Surrogate-model predictions

Q: What does ML-estimated r²SCAN+rVV10 give for NiTe2(0001) with a PrB6(111) overlayer?
A: The work of separation is 0.7 J/m².

Task: estimate the ML-estimated r²SCAN+rVV10 result for Fm-3m MgSe(100) on I41/amd TaBO4(110).
Answer: work of separation 0.5 J/m²